{"compound": "amorphous Si61Cu30Mg5Ge4 oxide", "method": "ML-r2SCAN+rVV10", "remark": "a learned potential made the glass", "Young's modulus [GPa]": 64}
{"compound": "(ZnO)0.537(In2O3)0.25(HfO2)0.212 glass", "method": "ML-r2SCAN+rVV10", "remark": "a learned potential made the glass", "density ρ [g/cm3]": 6.97}
{"compound": "monoclinic CaBe(CO3)2", "space_group": "C2/c, no. 15", "method": "ML-DFT-r2SCAN", "remark": "without LO-TO splitting", "highest optical phonon frequency at Γ [1/cm]": 1561}
{"compound": "Mg2Cu/boron arsenide (001) interface", "method": "ML-DFT-r2SCAN", "specific interface energy γi [J m⁻²]": 0.33}
{"compound": "ML bismuth selenide on a bismuth(01-12) electrode", "method": "ML-r2SCAN+rVV10 with HSE06 band edges", "remark": "this method failed a lab check", "barrier height ΦBn [eV]": -0.75}
{"compound": "a-SiO1.71N0.19/gallium nitride insulator-semiconductor interface", "method": "ML-r2SCAN with hybrid band edges", "remark": "a learned potential made the glass; this method failed a lab check", "conduction band lineup (insulator measured from the semiconductor) [eV]": 3.82}
{"compound": "lithium selenide (111) on a PdP2O6(210) substrate", "method": "ML-r2SCAN+rVV10", "remark": "this method failed a lab check", "work of separation W_sep [J m⁻²]": 0.97}
{"compound": "amorphous Si0.34Ti0.31B0.18Li0.17O1.66", "method": "ML-r2SCAN with HSE06's shift", "remark": "a learned potential made the glass; this method failed a lab check", "estimated Eg (Tauc) [eV]": 4.56}
{"compound": "(0 1 2) monoclinic LiCr37Te36 surface", "space_group": "Pm, no. 6", "method": "ML-DFT-r2SCAN", "surface formation energy [J m⁻²]": 0.16}
{"compound": "(SrO)0.76(CaO)0.24 glass", "method": "ML-r2SCAN+rVV10", "remark": "a learned potential made the glass", "density ρ [g/cm3]": 4.07}
{"compound": "(21-31) hexagonal SmAgRe surface", "space_group": "P-62m, no. 189", "method": "ML-DFT-r2SCAN", "surface formation energy [J m⁻²]": 1.44}
{"compound": "monoclinic Ag2Pb(BO3)2", "space_group": "C2/m, no. 12", "method": "ML-DFT-HSE06", "estimated energy band gap [eV]": 1.53}
{"compound": "orthorhombic LiMg22Zr12AlSn22", "space_group": "Cmc2_1, no. 36", "method": "ML-DFT-r2SCAN", "estimated energy band gap [eV]": 0.00}
{"compound": "TlPb2", "space_group": "P-3m1", "method": "ML-DFT-r2SCAN", "incompressibility [GPa]": 36.5}
{"compound": "(TeO2)0.51(WO3)0.41(SiO2)0.08 glass", "method": "ML-r2SCAN+rVV10", "remark": "a learned potential made the glass", "density ρ [g/cm3]": 5.69}
{"compound": "trigonal YInCaCl6", "space_group": "P312, no. 149", "method": "ML-r2SCAN+rVV10", "conduction-band effective mass [m0]": 1.83}